| compound | symmetry | case | theory | remark | result |
|---|---|---|---|---|---|
| monoclinic O2Sn2Sr | P2, #3 | interstitial O (O_i) diffusion, path: the easiest | ML-r2SCAN+rVV10 on a learned potential's paths | - | migration energy ΔE_m 0.65 eV |
| Ta2B on GaN(10-10) | - | - | ML-r2SCAN with HSE06 band edges | this method failed a lab check | electron Schottky barrier 0.67 eV |